According to ML-HSE06 + SOC, a Si0.4375Ge0.5625/Sn heterostructure, strained to Si0.5625Ge0.4375 (001) (remark: this method failed a lab check) has a valence-band offset (Si0.4375Ge0.5625 minus Sn) of -0.55 eV.
At the ML-HSE06 level, arsenic-antimony-selenium-sulfur glass (10 at.% As, 12 at.% Sb, 63 at.% Se and 15 at.% S) (remark: a learned potential made the glass) shows an estimated E_g excluding tail states of 1.88 eV.
At the ML model of the study of adsorption in HSE06+D4 (starting from r2SCAN's structures) level, the (01-1-1) surface of FeSn(NO3)2 [R-3] shows a NH3 adsorption energy (HSE06+D4) of -1.05 eV.
At the ML-r2SCAN level, Ta3Ti3AlRu6Pt [P-1, no. 2] shows an ω_p of 2.71 eV.
At the ML model of the study of a defect (r2SCAN+rVV10, against HSE06's band edges, with one trapped carrier's self-interaction removed) level, P incorporated on the Te sublattice in Zn4Te3Se [P-43m, no. 215] (remark: further charges may be stable) shows a defect formation energy at mid-gap under the most favorable growth conditions of 0.11 eV.
According to ML-r2SCAN, the Ba2GdCu2TaO8(103) surface [P4/mmm, no. 123] (from the bulk band edges) has an ionization potential of 5.06 eV.
According to ML-r2SCAN+U, NiS2O5 [Pbcn] has a heat of formation of -1.25 eV per atom.
According to ML-r2SCAN+rVV10, Al10CrIn5Sb8As4P4 [R3m] has an incompressibility of 61 GPa.
According to ML-r2SCAN+rVV10, a film of cubic LaMg(100) on tetragonal MoO2(001) (remark: this method failed a lab check) has an ideal work of separation of 3.56 J m⁻².
According to ML-r2SCAN+rVV10, Sc2PdAuBi2 [P-6m2] has an estimated bandgap energy of 0.00 eV.
At the ML-HSE06 level, C9H20N2O4 [P21, no. 4] shows an estimated bandgap energy of 6.81 eV.
According to ML-r2SCAN+rVV10, the Ge3Se2S4(110) surface [Ibam, no. 72] has an ionization potential of 6.15 eV.